Estimates for ideal, clean interfaces

When Fd-3m TiW(110) [bcc (110)]/P2_13 RuSi(100) is calculated with ML-predicted r2SCAN+rVV10 (remark: this method failed a lab check: work of separation), the work of separation is 4.7 J/m².

We ran ML-predicted r2SCAN+rVV10 on I4_1/amd Sn(100)/Fm-3m PbS(110) (remark: this method failed a lab check: work of separation) and found that its work of separation is 0.64 J/m².

We ran ML-predicted r2SCAN+rVV10 on Fm-3m Co2MnGe(110)/Pm-3m CsCl(110) (remark: this method failed a lab check: work of separation) and found that its work of separation is 0.66 J/m².

We ran ML-predicted r2SCAN+rVV10 on P63/mmc Zr(10-11) on P63/mmc Ti2AlC(0001) and found that its work of separation is 3.75 J/m².